Estimates for ideal, clean interfaces

CaGe2O5(010) (P-1) covered by TmTl(111) (Pm-3m) by surrogate r2SCAN+rVV10 (remark: this method failed a lab check: work of separation) → W_sep 2.13 J m⁻²
Be(0001) (P6_3/mmc) covered by PdCoO2(01-12) (R-3m) by surrogate r2SCAN+rVV10 → W_sep 2.79 J m⁻²